# Values estimated by a neural network for known or invented materials (not calculations)

Within ML-DFT-r2SCAN, Ta₂₀V₃CrW₄C₂₀ (Cmmm, no. 65) is found to have a bulk modulus B of 311 GPa.

Within ML-r2SCAN with HSE06 band edges, YGe on AlGaN2(10-10) (remark: this method failed a lab check) is found to have an electron injection barrier of 1.79 eV.

Sr₂BiAsRu₂W₂ (P2₁/m, no. 11) was studied in ML-DFT-r2SCAN, where its bare plasma frequency ωpl equals 2.47 eV.

Within ML-r2SCAN+U, RaRuW2O8 (C2/m) is found to have a CBM effective mass of 3.0 m_0.

Nitrogen-site carbon in Hf₂TiBN₅ (Pcca, no. 54) was studied in ML-r2SCAN with HSE06 band edges (remark: further charges may be stable), where its (1+/0) charge transition level above the VBM equals 0.39 eV.

Within ML-r2SCAN+rVV10, Li₂CdSnTe₃S (Cmcm, no. 63) (remark: without LO-TO splitting) is found to have a maximum zone-center phonon frequency (no LO-TO splitting) of 408 cm-1.

Oxygen-site fluorine in P₂Te₂O₉ (Cc, no. 9) was studied in ML-DFT-HSE06 (remark: further charges may be stable), where its (0/1-) charge transition level above the VBM equals 3.97 eV.

Within ML-r2SCAN+rVV10, ordered Ga₁.₇₅Al₀.₂₅O₃ (P1̄, no. 2) is found to have a bulk modulus B of 191 GPa.

Cs₂Rb₂B₁₀O₁₇ (C2/c, no. 15) was studied in ML-DFT-HSE06, where its predicted energy gap equals 6.59 eV.

Within ML-DFT-r2SCAN, a neutral scandium vacancy defect in ScTi₅In₂ (Amm2, no. 38) (Sc-rich) is found to have a formation enthalpy of 2.36 eV.

C8H10Cl2MnN4O2 (C2/c) was studied in ML-r2SCAN+rVV10, where its CBM effective mass equals 7.0 m_0.

Within ML-DFT-r2SCAN, melt-quenched amorphous Ta₀.₄Si₀.₃₇La₀.₂₃O₁.₀₄₂N₀.₆₉₅ (remark: a learned potential made the glass) is found to have a predicted band gap including tail states of 2.68 eV.

Within ML-r2SCAN+rVV10, cubic ZrO₂(110) with a NaI(100) overlayer (remark: this method failed a lab check) is found to have a work of separation of 0.57 J/m2.

The (101̄1) surface plane of BaMg₅Sb₄ (P3̄m1, no. 164) was studied in ML-r2SCAN+rVV10, where its surface energy equals 0.51 J/m2.

Within ML-r2SCAN+U, Ta₃Mn₂V₆Zn₄RuO₂₄ (P2₁, no. 4) (remark: without LO-TO splitting) is found to have a maximum zone-center phonon frequency (no LO-TO splitting) of 784 cm-1.

CoMg₅O₆ (C2/m, no. 12) (at 300 K) was studied in ML-DFT-r2SCAN, where its lattice thermal conductivity without isotope scattering equals 22.6 W/mK.

Within ML-DD-RSH-CAM, hydrogen at an interstitial site in Sr₃WO₆ (R3̄, no. 148) (remark: further charges may be stable) is found to have a (0/1-) charge transition level above the VBM of 5.52 eV.

A neutral Se vacancy in P4Se5 (Pna21) (Se-rich) was studied in ML-DFT-r2SCAN, where its formation enthalpy equals 0.91 eV.

Within ML-DFT-r2SCAN, LaPd₈Ga₄ (Amm2, no. 38) is found to have a formation enthalpy of -0.70 eV/atom.

Ni3Ir8 (C2/m) was studied in ML-r2SCAN, from the Fermi surface, where its average plasma frequency equals 4.12 eV.

the ZrSiSe–single-layer HfSe₂ interface was studied in ML-r2SCAN+rVV10 with HSE06 band edges (remark: this method failed a lab check), where its electron injection barrier equals 0.31 eV.

Within ML-r2SCANh, Cs₃NpU₂C₃O₁₅ (P6₃/mmc, no. 194) (remark: without LO-TO splitting) is found to have a maximum zone-center phonon frequency (no LO-TO splitting) of 1452 cm-1.

A sulfur vacancy defect in Na₆Al₆Sb₄Te₁₅S₃ (Pban, no. 50) was studied in ML-DFT-HSE06 (remark: further charges may be stable), where its (0/1-) charge transition level above the VBM equals 1.61 eV.

Lanthanum diffusing interstitially in Sr₂LaSbO₆ (R3̄, no. 148) (ion charge: 2, path: the easiest) was studied in ML-r2SCAN+rVV10 on a learned potential's paths, where its migration barrier equals 1.04 eV.

Within ML-r2SCAN with HSE06's shift, amorphous Si93Zr7 oxynitride with 16% N (remark: a learned potential made the glass; this method failed a lab check) is found to have a predicted Tauc-plot optical bandgap of 4.95 eV.

MnFeGe₂ (P6/mmm, no. 191) was studied in ML-DFT-r2SCAN, where its formation enthalpy equals -0.03 eV/atom.

A neutral O vacancy in Cu6HfO8 (Fm-3m) (O-rich) was studied in ML-DFT-r2SCAN, where its formation enthalpy equals 2.66 eV.

La(111) on TiSi2(010) (C49 structure) was studied in ML-r2SCAN+rVV10 (remark: this method failed a lab check), where its work of separation equals 2.84 J/m2.

Within ML-DFT-HSE06, Sr₁₁MgV₂₄O₇₂ (Pm, no. 6) is found to have a predicted energy gap of 4.21 eV.

Within ML-DFT-r2SCAN, the AlIr/amorphous Al₂O₃ interface, interfacial oxygen 2 nm⁻² (remark: a learned potential made the glass; this method failed a lab check) is found to have an effective metal work function of 4.63 eV.

the NdPdBi(110)/AlSb(110) heterojunction was studied in ML-r2SCAN+rVV10 with HSE06 band edges (remark: 4f levels left out), where its VBM of NdPdBi relative to AlSb equals 0.90 eV.

bilayer TaTe₂ was studied in ML-r2SCAN+rVV10 (remark: this method failed a lab check), where its work of separation equals 0.413 J/m2.